Estimates, from a fitted model

Columns: ML-estimated formation enthalpy [eV per atom]; ML-estimated volume per atom V₀ [Å³]; ML-estimated Hill shear modulus [GPa]; ML-estimated θ_D [kelvin]; ML-estimated highest phonon frequency [cm⁻¹]
OCl2: 0.02 22.5 5.2 158 853
Fe5Sb3: -0.03 16.33 39 275 259
PRhO4: -1.79 11.41 60 485 1096
CF2: -1.39 13.87 3.4 173 1521
Sr2RhN3: -0.69 16.04 49 350 876
Sb6F7: -1.54 20.7 12 190 370
Eu3Se4Br: -2.01 26.8 24 198 173
Si14N10: -0.71 12.29 110 829 861
CrMoO6: -1.71 14.48 16 276 1058
Tl2Se3: -0.23 28.1 9 125 221
Zn2Si: -0.06 17.36 51 413 263
BaNC: -0.66 21.7 14 197 2239
Bi4O3: -0.84 20.6 23 170 393
SrO3: -1.64 13.41 33 368 946
SmW2: 0.10 20.2 56 239 246
HfRhOF5: -2.89 13.75 31 292 777
Ca2C: -0.19 22.7 25 379 378
K8BaO5: -1.50 22.0 16 275 309
Gd0.8Lu0.2CoO2.968: -2.62 10.57 100 478 684
RhBr3: -0.59 25.5 13 164 247
Ba2SrBN3: -1.02 19.79 19 230 1699
HfO: -2.80 12.10 130 419 474
Rb3GeBr5: -1.55 36.9 6.2 131 186
Na2Ho3Cl5O9: -1.98 16.03 22 283 873
Ge2MgO6Sr: -2.59 12.48 56 467 890
LiPtSe2: -0.70 19.34 20 202 290
KLiY2F8: -4.04 13.37 29 383 471
Ga9Co2: -0.21 15.74 51 326 298
Sr2YCr3O7: -2.84 12.59 74 467 659
CuWO2: -1.31 11.91 56 315 726
FeBiTeCl4: -0.89 28.0 9 155 318
VNO: -1.54 11.26 62 542 936